Surrogate-model predictions

{"compound": "VRh3 (110)/TiRe (110) junction", "method": "surrogate r²SCAN+rVV10", "interfacial work of separation [J m-2]": 5.1}
{"compound": "P63/mmc Mg(10-11) on P4/nmm ZrSiS(001)", "method": "surrogate r²SCAN+rVV10", "interfacial work of separation [J m-2]": 1}
{"compound": "Nb2C (100)/hexagonal CdS (10-10) junction", "method": "surrogate r²SCAN+rVV10", "remark": "this method failed a lab check: work of separation", "interfacial work of separation [J m-2]": 2}
{"compound": "P21/c MoO2(010) on R-3c Zr3O(0001)", "method": "surrogate r²SCAN+rVV10", "interfacial work of separation [J m-2]": 4.3}
{"compound": "LaNi2 (100)/LaCu2 (10-11) junction", "method": "surrogate r²SCAN+rVV10", "interfacial work of separation [J m-2]": 2.5}
{"compound": "P6/mmm SrPd5(0001) on R-3m AgScO2(01-12)", "method": "surrogate r²SCAN+rVV10", "remark": "this method failed a lab check: work of separation", "interfacial work of separation [J m-2]": 1.3}
{"compound": "ScB12 (100)/Li3As (0001) junction", "method": "surrogate r²SCAN+rVV10", "remark": "this method failed a lab check: work of separation", "interfacial work of separation [J m-2]": 1.5}
{"compound": "YZn (110)/Sr2PdO3 (001) junction", "method": "surrogate r²SCAN+rVV10", "remark": "this method failed a lab check: work of separation", "interfacial work of separation [J m-2]": 1.7}